Predictions of a model fitted to DFT (not calculations).

Formula & Space group & Theory & Remark & Highest zone-center phonon frequency [cm⁻¹] \\
\hline
K2PdF4 & Cmce & ML-r2SCAN & without LO-TO splitting & 535 \\
GaO$_3$Y & Cmcm & ML-r2SCAN & without LO-TO splitting & 752 \\
AgGa$_2$KO$_4$ & P-3m1 & ML-r2SCANh & without LO-TO splitting & 703 \\
Al$_4$Ca$_3$CoO$_{10}$ & Pca2$_1$ & ML-r2SCAN & without LO-TO splitting & 899 \\
C$_4$La$_2$Na$_2$O$_{14}$Sr & C2/m & ML-r2SCAN & without LO-TO splitting & 1499 \\
Ac$_3$Nd$_3$O$_7$Se$_2$ & P2/c & ML-r2SCAN & without LO-TO splitting & 566 \\
KCdAs & Pbca & ML-r2SCAN+rVV10 & without LO-TO splitting & 193 \\
InSi2AgGeWO11 & C2/c & ML-HSE06 & without LO-TO splitting & 1092 \\
CsGd6CoSn2Cl5F10 & Cmcm & ML-r2SCAN+rVV10 & without LO-TO splitting & 415 \\
Cr$_2$FO$_4$ & P4/n & ML-r2SCAN & without LO-TO splitting & 984 \\
AuCoNSr$_2$ & P4/mmm & ML-r2SCAN & without LO-TO splitting & 521 \\
ordered Ba$_{1.5}$Sr$_{0.5}$ScTaO$_6$ & P2$_1$/m & ML-r2SCAN & without LO-TO splitting & 840 \\